## KAsS3 (space group P2_1/m)
ML-r²SCAN+rVV10 results
effective mass of holes: 1.41 mₑ

## C4H14CaN2O7 (space group P-1)
ML-r²SCAN+rVV10 results
effective mass of holes: 11.3 mₑ